Provenance: each value below was estimated by a machine-learned model emulating the named method, and none was calculated or measured. Some random noise has been added.

The ML-predicted r2SCAN functional places the work of adhesion (energy per area to part the interface into relaxed surfaces, leaving the impurity where the energy is lower) for the Ca(001)/β-gallia-type Ga2O3(100) boundary decorated with H at an areal density of 5.7 nm^-2 (remark: not checked against measurements) at 1.4 J/m2.
ML-predicted r2SCAN puts the relaxed work of adhesion for an interface holding 1.3e15 H atoms per square centimetre between Rh(001) and Sc2O3(110) (bixbyite structure) (remark: not checked against measurements) at 0.68 J/m².
Within the ML-predicted r2SCAN approximation, the interfacial work of separation (both surfaces relaxed, impurity retained by the one that binds it more strongly) for a layer of Rh(001) on a substrate of monazite-type LaPO4(010) with a sheet density of 7.0e14 S atoms per cm² sandwiched between them (remark: not checked against measurements) takes the value 0.02 J/m².
The ML-predicted r2SCAN data give the relaxed work of adhesion for the Sb(0001)-on-Al2O3(100) (β-gallia structure) interface carrying Al at an areal density of 13.3 nm^-2 (remark: not checked against measurements) as 0.4 J/m².
In ML-predicted r2SCAN+rVV10, the impurity-modified work of separation associated with Ru(0001) on SnO2(110) (rutile structure) with Al at a dose of 3.1e14 cm^-2 trapped beneath the film (remark: this method failed a lab check: a work of adhesion's change between two substrates) is 2.6 J/m².
What does ML-predicted r2SCAN+rVV10 give for the relaxed adhesion energy (work per area to split the interface, minimized over which surface keeps the impurity) of an interface holding 0.88 ML of Cl between In(101) and Nb-ended aluminium diboride-type NbB2(0001) (remark: this method has passed no lab check, and failed one on pairs that react)? 0.4 J/m².
The ML-predicted r2SCAN prediction for the relaxed separation energy per unit area of an overlayer of Pt(111) on MgO(110) (rock salt structure) with 9.2 atoms/nm² of O at the buried interface (remark: not checked against measurements) is 1.5 J/m².
The impurity-modified work of separation for Bi(0001)/B-ended W2B(001) (CuAl2 structure) with 8.9 atoms of S per square nanometre between film and substrate (remark: not checked against measurements), according to ML-predicted r2SCAN, is 0.1 J/m2.
Estimated interfacial work of separation (both surfaces relaxed, impurity retained by the one that binds it more strongly) for rock salt-type NbN(110) coated with Cr(110), with S at 5.2 atoms per nm² at the boundary (remark: not checked against measurements) (ML-predicted r2SCAN): 1.4 J/m2.
Next is Cr(110) on anti-CdI2-type Ta2C(0001) with 6.5e14 Cl atoms per square centimetre between them (remark: this method has passed no lab check, and failed one on pairs that react), where ML-predicted r2SCAN+rVV10 puts the relaxed adhesion energy (work per area to split the interface, minimized over which surface keeps the impurity) at 0.79 J/m2.
The ML-predicted r2SCAN number for the work of separation (relaxed separated slabs minus the joined interface, per unit area, with the impurity on its preferred side) of the Ce(111)/α-MoB-type MoB(110) interface after the addition of B impurities at 1.1e15 cm⁻² (remark: not checked against measurements) is 4.0 J/m2.
For a system consisting of the NiAl(110)/LiAlO2(100) (γ-LiAlO2 structure) interface with N at an areal density of 2.3 nm^-2 (remark: this method failed a lab check: a work of adhesion's change between two substrates), the ML-predicted r2SCAN+rVV10 relaxed work of separation is about 0.64 J/m².
The ML-predicted r2SCAN work of separation (relaxed separated slabs minus the joined interface, per unit area, with the impurity on its preferred side) for the Ce(001)-on-Ta2C(01-12) (anti-CdI2 structure) interface carrying S at an areal density of 8.0 nm^-2 (remark: not checked against measurements) is about 2.3 J/m².
Question: For a layer of Nb(110) on a substrate of TiN(001) (rock salt structure) with 1.3e15 N atoms per square centimetre sandwiched between them (remark: this method has passed no lab check, and failed one on pairs that react), what is the work of separation (relaxed separated slabs minus the joined interface, per unit area, with the impurity on its preferred side) in ML-predicted r2SCAN+rVV10? Answer: 1.0 J/m².
In the ML-predicted r2SCAN description of a layer of In(101) on a substrate of tungsten carbide-type MoC(10-11) with 5.5 atoms of S per square nanometre sandwiched between them (remark: not checked against measurements), the relaxed work of separation (cost per unit area of detaching the film, with the impurity on the more favourable face) is 0.8 J/m².
Going by ML-predicted r2SCAN, the relaxed separation energy per unit area for Pt(111)/corundum-type Al2O3(0001) with B at an areal density of 7.7 nm^-2 between film and substrate (remark: not checked against measurements) should be about 1.5 J/m².
Property: relaxed film-substrate work of separation; system: Os(0001) on β-gallia-type Ga2O3(100) with 1.1e15 C atoms per square centimetre trapped beneath the film (remark: not checked against measurements); ML-predicted r2SCAN value: about 0.4 J/m2.
